Ba₄Ge₂HfTiO₁₂ in P3̄m1, no. 164 by ML-HSE06 => predicted E_g^dir 4.1 eV